Estimates for ideal, clean interfaces

crystal, functional, remark, result
Fm-3m Co2FeSi(110) on R-3m Bi2Te3(0001), ML-estimated r²SCAN+rVV10, this method failed a lab check: work of separation, work of separation per unit area 1.02 J m⁻²
ZnCl₂(010)/Cu₂CdGeTe₄(001) stack, ML-estimated r²SCAN+rVV10, -, work of separation per unit area 0.56 J m⁻²
MoSi₂(101)/CaMg₂Bi₂(0001) stack, ML-estimated r²SCAN+rVV10, this method failed a lab check: work of separation, work of separation per unit area 1.46 J m⁻²
ScS(100)/NaCl(100) stack, ML-estimated r²SCAN+rVV10, this method failed a lab check: work of separation, work of separation per unit area 0.2 J m⁻²
Co(0001) coating on V-terminated A15-structured V₃Si(111), ML-estimated r²SCAN+rVV10, "this method has passed no lab check, and failed one on pairs that react", interface separation energy 4.38 J m⁻²
ZrRu(100)/Au(111) stack, ML-estimated r²SCAN+rVV10, -, work of separation per unit area 3.71 J m⁻²
SrF₂(110)/K₂S₃(100) stack, ML-estimated r²SCAN+rVV10, -, work of separation per unit area 0.33 J m⁻²
Fm-3m SrO(100) on Pnma BaCO3(101), ML-estimated r²SCAN+rVV10, -, work of separation per unit area 0.51 J m⁻²
Pm-3m ScPt3(111) on Fm-3m PaAs(100), ML-estimated r²SCAN+rVV10, -, work of separation per unit area 3.2 J m⁻²
PdCu₃(110)/hexagonal NbN(101̄0) stack, ML-estimated r²SCAN+rVV10, -, work of separation per unit area 2.13 J m⁻²
CaMg₂As₂(0001)/BaMg₂As₂(0001) stack, ML-estimated r²SCAN+rVV10, -, work of separation per unit area 1.61 J m⁻²
AcOBr(001)/AgInO₂(011̄2) stack, ML-estimated r²SCAN+rVV10, -, work of separation per unit area 0.36 J m⁻²